# Learned estimates of DFT results for materials that may not exist

The (100) face of Sc3ZrCu2 (Fd-3m, No. 227) was studied in an ML model of the study of adsorption in HSE06+D4 (starting from r2SCAN's structures), where its ΔE_ads of O (HSE06-D4) equals -3.84 eV.
RbTbAs4O12 (P2_1/c, No. 14) was studied in ML-r²SCAN, where its hole mass equals 17.5 m_0.
Within ML-r2SCAN with HSE06's shift, Hf11In41Se25Te23 glass (remark: a learned potential made the glass; this method failed a lab check) is found to have a predicted Tauc optical gap of 0.91 eV.
Within ML-r²SCAN, amorphous Ti48B42Al10 (remark: a learned potential made the glass) is found to have a ρ of 4.27 g/cm^3.
Within ML-r2SCAN+rVV10, Al0.83Lu0.08Si0.09O1.545 glass (remark: a learned potential made the glass) is found to have a ρ of 3.69 g/cm^3.
Mn4VNi2AgPt (Pnma, No. 62) was studied in ML-r²SCAN, where its plasma frequency ω_p equals 3.10 eV.
Ag3In/Ge (111) was studied in ML-r²SCAN, where its interfacial energy σ equals 0.57 J m-2.
Within ML-HSE, interstitial H in In2MoO4(TeO3)2 (P21/c) (remark: further charges may be stable) is found to have a donor level (+/0) above E_v of 2.78 eV.
Within ML-r²SCAN, Ca2Sc8Pt9 (R-3m, No. 166) is found to have a shear modulus of elasticity of 40.7 GPa.
Within ML-PBE0, Ba2SiO3(CNb2) (P-62m, No. 189) (remark: without LO-TO splitting) is found to have a highest Γ-point phonon frequency of 850 cm^-1.
amorphous B53Ta40Sr7 oxide was studied in ML-r2SCAN+rVV10 (remark: a learned potential made the glass), where its ρ equals 5.00 g/cm^3.
Within ML-r2SCAN+rVV10, the (110) face of Zr2Be6Se7S3 (I-42d, No. 122) is found to have a VBM depth below vacuum of 6.20 eV.